Estimates, from a fitted model

For each compound: ML-estimated direct band-gap energy [electron-volts]; ML-estimated average volume per atom [Å³/atom]
Ag₀.₉₂K₀.₀₈Cl, 4.0, 22.5
Lu₂Tm₃N₅, 1.6, 13.71
HgRb₂Ge₃Se₈, 2.1, 29.7
Cs₃P, 1.1, 43.2
Hg₃Te₁.₉₅Se₀.₀₅Cl₂, 2.8, 29.1
VO3, 2.2, 13.08
CsGeP, 1.4, 30.9
Ag2Te2Zn, 1.1, 25.0
Hg₃Te₂H₂, 1.1, 23.2
Ag₃Zn₂Ba₂S₄F₁₀, 4.2, 17.19
Rb₀.₉₆Na₀.₀₄GdW₂O₈, 5.0, 13.85
P3̄m1 I₉K₃Sb₂, 1.9, 43.8
RhK₂C₂, 1.9, 23.6
RbNd₀.₃Tb₀.₇O₂, 5.1, 17.88
B₁.₆₂Al₀.₃₈S₃, 3.3, 19.78
CrMoN₃, 1.2, 10.30
MoZn₂Ta₂O₁₀, 3.8, 11.46
Nb₂Sr₄O₉, 5.0, 15.19
TiKCuS₄, 1.1, 21.3
CoNa₃S₂, 1.8, 21.4
Sr3Tl2Sn2S8, 2.8, 27.1
Al₀.₄In₀.₆As, 1.5, 25.5
Fe₂InO₄, 1.4, 11.73
CoGe₃P₃, 1.0, 16.84
KHPbO₃, 2.5, 14.67
Co₄Te₅I₂, 0.71, 24.5
Sr₂KI₅, 4.9, 43.9
Cmce N₂H₈CuF₂Br₂, 2.8, 11.26
CaCdGe2O6, 4.8, 12.76
Ta₂KSiSe₁₀, 1.7, 26.5
MgS2, 3.9, 18.75
NbAu3Se4, 1.7, 25.8